Learned estimates of DFT results:

According to ML-r2SCAN meta-GGA, C3 N3 Ru1 Sr3 in P6₃/m, no. 176 has a maximum local magnetic moment of 0.176 Bohr magnetons.
At the ML-r2SCAN meta-GGA level, Ni1 Os1 Sb4 in P2₁, no. 4 shows a maximum local magnetic moment of 0.40 Bohr magnetons.
According to ML-r2SCAN meta-GGA, Cr3 N3 Na2 in P1, no. 1 has a maximum local magnetic moment of 2.35 Bohr magnetons.
According to ML-r2SCAN+rVV10, Ba7 C2 Co2 Ge1 Pd4 in P3̄m1, no. 164 has a maximum local magnetic moment of 1.25 Bohr magnetons.
At the ML-r2SCAN meta-GGA level, Cu2 Gd1 Na1 P2 in P3̄m1, no. 164 shows a maximum local magnetic moment of 7.0 Bohr magnetons.
According to ML-r2SCAN meta-GGA, B3 Eu1 Gd1 N3 in Cmce, no. 64 has a maximum local magnetic moment of 7.1 Bohr magnetons.
According to ML-r2SCAN meta-GGA, Ti2Re2AlN3 in P63/mmc has a maximum local magnetic moment of 0.246 Bohr magnetons.
At the ML-r2SCAN+U level, HfV3S9 in Cc shows a maximum local magnetic moment of 1.16 Bohr magnetons.